{"compound": "GaN(11−20) covered by Ir(001)", "method": "ML-r2SCAN+rVV10 with HSE06 band edges", "n-SBH [eV]": 1.52}
{"compound": "AlF3(01−12) covered by Pb(001)", "method": "ML-r2SCAN+rVV10 with HSE06 band edges", "n-SBH [eV]": 1.42}
{"compound": "Sc2Si2O7(111) covered by Ni(111)", "method": "ML-r2SCAN+rVV10 with HSE06 band edges", "n-SBH [eV]": 2.29}
{"compound": "LaGaO3(120) covered by Cd(0001)", "method": "ML-r2SCAN+rVV10 with HSE06 band edges", "n-SBH [eV]": 2.04}
{"compound": "PbF2(110) covered by Pt3Sn(111)", "method": "ML-r2SCAN+rVV10 with HSE06 band edges", "n-SBH [eV]": 2.92}
{"compound": "LaAlO3(10−14) covered by Ni(111)", "method": "ML-r2SCAN+rVV10 with HSE06 band edges", "n-SBH [eV]": 1.67}
{"compound": "La(001) on Ga2O3(0001) (corundum structure)", "method": "ML-r2SCAN+rVV10 with HSE06 band edges", "n-SBH [eV]": 0.23}
{"compound": "zinc blende-type SiC(110) covered by Fe(110)", "method": "ML-r2SCAN+rVV10 with HSE06 band edges", "n-SBH [eV]": 0.49}
{"compound": "Ca(001) on LaScO3(001) (orthorhombic perovskite structure)", "method": "ML-r2SCAN+rVV10 with HSE06 band edges", "n-SBH [eV]": 1.25}
{"compound": "LiF(001) covered by Cd(0001)", "method": "ML-r2SCAN+rVV10 with HSE06 band edges", "n-SBH [eV]": 5.93}
{"compound": "Mo(110) on Y2Si2O7(111) (thortveitite structure)", "method": "ML-r2SCAN+rVV10 with HSE06 band edges", "n-SBH [eV]": 2.01}
{"compound": "ScN(001) covered by Cd(0001)", "method": "ML-r2SCAN+rVV10 with HSE06 band edges", "n-SBH [eV]": -0.22}